compound	theory	result
P-3m1 MgBe2N2(0001) on F-43m CdS(110)	ML-r²SCAN+rVV10 with HSE06 band edges	ΔEv (MgBe2N2 relative to CdS) 0.67 eV
F-43m TaRuSb (100) on an I-42d AgInS2 (110) substrate	ML-r²SCAN+rVV10 with HSE06 band edges	ΔEv (TaRuSb relative to AgInS2) 0.60 eV
Fm-3m SrCl2 (110) on an I-42d ZnCN2 (110) substrate	ML-r²SCAN+rVV10 with HSE06 band edges	ΔEv (SrCl2 relative to ZnCN2) -0.98 eV
P-4m2 AlGaAs2 (100) [zincblende (110)] on a Pnma SnSe (100) substrate	ML-r²SCAN+rVV10 with HSE06 band edges	ΔEv (AlGaAs2 relative to SnSe) -0.06 eV
Fm-3m BaO(100) on I-42d SiO2(110)	ML-r²SCAN+rVV10 with HSE06 band edges	ΔEv (BaO relative to SiO2) 3.75 eV
F-43m SiC (111)B on a P3121 AlPO4 (0001) substrate	ML-r²SCAN+rVV10 with HSE06 band edges	ΔEv (SiC relative to AlPO4) 3.48 eV
P-3m1 BaMg2P2 (0001) on a P42/nmc HfO2 (101) substrate	ML-r²SCAN+rVV10 with HSE06 band edges	ΔEv (BaMg2P2 relative to HfO2) 3.38 eV
I41/amd TiO2(101) on C2/m NiPS3(001)	ML-r²SCAN+rVV10 with HSE06 band edges	ΔEv (TiO2 relative to NiPS3) -1.64 eV
R3m GeTe (11-20) on a R-3m Bi2GeTe4 (0001) substrate	ML-r²SCAN+rVV10 with HSE06 band edges	ΔEv (GeTe relative to Bi2GeTe4) 0.51 eV
F-43m AlSb (110) on a Pnma LaScO3 (100) substrate	ML-r²SCAN+rVV10 with HSE06 band edges	ΔEv (AlSb relative to LaScO3) 3.44 eV
Fm-3m RbF (100) on a F-43m AlAs (100) substrate, lattice match 2	ML-r²SCAN+rVV10 with HSE06 band edges	ΔEv (RbF relative to AlAs) -4.92 eV
Cmcm BaPdS2(110) on Fm-3m GeTe(110)	ML-r²SCAN+rVV10 with HSE06 band edges	ΔEv (BaPdS2 relative to GeTe) -0.95 eV
F-43m CuBr(110) on Fd-3m Ge(100), fit 2	ML-r²SCAN+rVV10 with HSE06 band edges	ΔEv (CuBr relative to Ge) -1.05 eV
Pm-3m RbAu (110) on a R-3c LaAlO3 (11-20) substrate	ML-r²SCAN+rVV10 with HSE06 band edges	ΔEv (RbAu relative to LaAlO3) 2.86 eV
P-4m2 InGaP2(100) [zincblende (110)] on Pm-3m SrTiO3(110)	ML-r²SCAN+rVV10 with HSE06 band edges	ΔEv (InGaP2 relative to SrTiO3) 2.94 eV
Pnma GeSe (100) on an I4mm Pb2ZrTiO6 (110) [perovskite (100)] substrate	ML-r²SCAN+rVV10 with HSE06 band edges	ΔEv (GeSe relative to Pb2ZrTiO6) 1.61 eV